Rough figures, taken from calculations and perturbed at random

| crystal | symmetry | system | functional | remark | result |
|---|---|---|---|---|---|
| Si2N2O | - | 0 state of S_i, orthorhombic | approximate r2SCAN | - | migration barrier (along [0 0 1]) 0.03 eV |
| BN | - | Ca on interstitial sites in charge state +2, hexagonal | approximate r2SCAN | - | migration barrier (within the (0 0 1) plane) 0.2 eV |
| monoclinic ZrO2 | - | Ca on Zr's site next to La on Zr's site | approximate HSE06 | the host may rearrange around Ca_Zr–La_Zr(-1) | location of ε(-1/-3) above the valence band edge 1.77 eV |
| α-Al2O3 | R-3c | Ga at an Al site paired with a vacant O site | approximate HSE06 | - | energy released by the reaction Ga_Al(-1) + v_O(0) → Ga_Al–v_O(-1) 2.09 eV |
| α-quartz SiO2 | P3221 | Zr_Si substitution beside C replacing a Si atom | approximate HSE06 | - | complex binding energy, C_Si(0) + Zr_Si(-1) → C_Si–Zr_Si(-1) 1.6 eV |
| β-Si3N4 | - | H at an interstitial site next to substitutional Al on the Si site | approximate HSE06 | - | binding energy (positive if they attract) (between neutral defects) 4.52 eV |
| wurtzite AlN | - | nearest-neighbor pair of a Sc_Al substitution and substitutional B on the Al sublattice | approximate HSE06 | - | binding energy (positive if they attract) (Fermi level at mid-gap) 0.37 eV |
| monoclinic HfO2 | P21/c | Ti at a site normally held by Hf next to a single Al atom replacing Hf | approximate HSE06 | - | 0/-1 level, VBM-referenced 0.73 eV |
| wurtzite GaN | P63mc | O on N's site next to interstitial H | approximate HSE06 | - | transition level above valence band (+2/0) 1.4 eV |
| 2H-WS2 | - | nearest-neighbor pair of a nitrogen atom occupying a sulfur site and a Mo_W substitution | approximate HSE06 | - | binding energy of the complex formed via Mo_W(0) + N_S(0) → Mo_W–N_S(0) 0 eV |
| 4H-SiC | P63mc | F on C's site next to interstitial F | approximate HSE06 | - | transition level above valence band (+1/0) 2.2 eV |
| silicon | - | complex of Zn substituting for Si and an extra, interstitial O atom | approximate HSE06 | - | binding energy (positive if they attract) (Zn_Si(-1) + O_i(0) → Zn_Si–O_i(-1)) -0.13 eV |
| BeO | P63mc | -3 state of substitutional Li on the Be sublattice diffusing with a Be vacancy, wurtzite | approximate r2SCAN | The guest and the vacancy have formal charges of one sign, so they may repel, and be kept together only by the definition | long-range migration barrier (within the (0 0 1) plane) 1.39 eV |
| ZrSiO4 | - | F interstitial carrying total charge -1, zircon-type | approximate r2SCAN | - | migration energy (along [0 0 1]) 0.05 eV |
| β-Ga2O3 | - | H_i interstitial beside the O vacancy | approximate HSE06 | the atom fills the vacancy | association energy for v_O(0) + H_i(+1) → v_O–H_i(+1) 0.56 eV |
| A-type La2O3 | - | Si at a La site beside substitutional N on the O sublattice | approximate HSE06 | N_O–Si_La(+6) may not be converged; N_O–Si_La(+5) may not be converged | (+6/+5) level measured from the valence band maximum 1 eV |